Approximate values: calculated results with some random noise added.

Using approximate r²SCAN+rVV10, we find that the ideal work of separation (W_sep) for R3̄m B₆P (101̄1) with a Pbcn Mo₂C (010) overlayer (remark: this method failed a lab check: work of separation) is about 4.52 J/m^2.
Using approximate DFT-HSE06, we find that the pair binding energy (positive if bound) for N_O⁺ + N_O²⁺ → (N_O–N_O)³⁺ for a nitrogen–nitrogen defect pair (N_O–N_O) in cubic scandium(III) oxide is 4.02 eV.
For a boron–cadmium defect pair (B_Ga–Cd_Ga) in wurtzite gallium(III) nitride, we find the approximate DFT-HSE06 pair binding energy (positive if bound) for neutral defects to be -0.09 eV.
Applied to Tl in place of Ge or Si at the interface of Ge on Si(001) (0.84×10¹⁴ per cm²), approximate DFT-r2SCAN gives the interface segregation energy E_seg with respect to bulk Ge as 0.07 eV.
For a system consisting of a tin–vacancy defect pair (Sn_Ga–v_Zn) in indium gallium zinc oxide (P2/m, chemically ordered alloy) (remark: the host may rearrange around Sn_Ga–v_Zn(+2); a lower state of Sn_Ga–v_Zn(+2) may be missing), the approximate DFT-HSE06 (-/2+) level relative to the valence band maximum is 2.0 eV.
The predicted conduction band offset (CaI₂ relative to WSi₂N₄) for a CaI₂/WSi₂N₄ van der Waals heterostructure, using approximate r²SCAN+rVV10 with HSE06 band edges, is 0.4 eV.
For reference, the approximate DFT-r2SCAN (+/2+) level relative to the valence band maximum for a carbon–yttrium defect pair (C_O–Y_Zr) in ordered Hf₀.₅Zr₀.₅O₂ (Pc, chemically ordered alloy) is about 2.42 eV.
The approximate r²SCAN+rVV10 with HSE06 band edges functional places the conduction band offset (GeH relative to In₂Se₃-tet) for a GeH/In2Se3-tet van der Waals heterostructure at 0.73 eV.
Approximate r²SCAN (Ansatz, relaxing) predicts the ΔE_seg per defect for a Σ3(111) twin boundary in Ir with B occupying interstitial position 1 to be -0.99 eV.
With approximate DFT-r2SCAN, the metastable (2+/3+) level relative to the valence band maximum for a missing nitrogen atom (v_N) in wurtzite gallium(III) nitride is about 0.15 eV.
The entry for an indium–oxygen divacancy (v_In–v_O) in indium gallium zinc oxide (P2/m, chemically ordered alloy) (remark: the host may rearrange around v_In(0)) records the approximate DFT-HSE06 pair binding energy (positive if bound) for neutral defects as 4.89 eV.
The predicted ideal work of separation (W_sep) for Pnnm CaCl₂ (010) with an I4̄2d SiO₂ (110) overlayer, using approximate r²SCAN+rVV10, is about 0.61 J/m^2.
We consider hafnium in palladium at 900 K, for which the approximate DFT-r2SCAN segregation energy at the most favorable site is -0.11 eV.
Here the donor ionization energy (0/+) for an aluminum–potassium defect pair (Al_Si–Kᵢ) in alpha-quartz silicon dioxide is given by approximate DFT-HSE06 as about 7.6 eV.
We report the approximate DFT-HSE06 acceptor ionization energy (-/0) for a magnesium–vacancy defect pair (Mg_Al–v_N) in w-aluminium nitride as about 4.98 eV.
